Rough figures, taken from calculations and perturbed at random

{"formula": "wurtzite GaN", "case": "Be on the Ga site paired with substitutional Si on the Ga sublattice", "xc": "approximate HSE06", "pair binding energy for a Fermi level at mid-gap [eV]": 1.01}
{"formula": "β-Si3N4", "case": "B_Si substitutional defect immediately neighbouring C occupying one Si site", "xc": "approximate HSE06", "binding energy (positive if they attract) (B_Si(0) + C_Si(0) → B_Si–C_Si(0)) [eV]": 0.63}
{"formula": "monoclinic ZrO2", "case": "La replacing a Zr atom paired with Mg on the Zr site", "xc": "approximate HSE06", "remark": "the host may rearrange around La_Zr–Mg_Zr(+1); a lower state of La_Zr–Mg_Zr(+1) may be missing; the host may rearrange around Mg_Zr(+1)", "binding energy (attraction positive) for La_Zr(0) + Mg_Zr(+1) → La_Zr–Mg_Zr(+1) [eV]": 1}
{"formula": "HfO2", "sg": "Pca21", "case": "extra H atom between lattice sites adjacent to interstitial H", "xc": "approximate HSE06", "binding energy for E_F pinned at the conduction band's bottom [eV]": 1.2}